formula & space group & functional & mass density [g/cm^3] \\
\hline
K2SrSnS4 & I-42m & ML-r²SCAN+rVV10 & 3.14 \\
YScPd2Ga2 & P-3m1 & ML-revTPSS & 7.37 \\